compound  symmetry  case  theory  remark  result
amorphous Si0.7Ti0.3O2 on 4H-SiC  -  -  ML-r2SCAN with hybrid band edges  a learned potential made the glass; this method failed a lab check  electron tunneling barrier 1.2 eV
alpha-cadmium diphosphide  -  P-site As  ML-r2SCAN with HSE06 band edges  further charges may be stable  E(+/0) - E_VBM 0.0 eV
lead(001) on rutile-structured titanium dioxide (100)  -  -  ML-r2SCAN+rVV10 with HSE06 band edges  -  electron injection barrier 0.3 eV
orthorhombic SrCaSn  Pnma, No. 62  -  ML-r2SCAN meta-GGA  -  optical permittivity ε_opt 13